Approximate values from a learned model (not first-principles results)

When Ta2Si on H-terminated diamond(111) is calculated with ML-r2SCAN with HSE06 band edges (remark: this method failed a lab check), the electron barrier is 4.75 eV.
When a-Si<sub>0.97</sub>Al<sub>0.03</sub>O<sub>x</sub>N<sub>y</sub> (N/(N+O) = 0.31) is calculated with ML-r2SCAN meta-GGA (remark: a learned potential made the glass), the estimated gap with tail states is 3.78 eV.
When interstitial H in RuSi (P213) is calculated with an ML model of the study of a defect (r2SCAN, against HSE06's band edges) (remark: further charges may be stable), the defect's formation energy in mid-gap, under the growth that favours it is 1.54 eV.
We ran ML-HSE06 on a learned potential's paths on Cu diffusion via vacancies in CuS<sub>7</sub>SiY<sub>3</sub> (No. 173) (ion charge: 1, path: the easiest) and found that its migration barrier is 0.68 eV.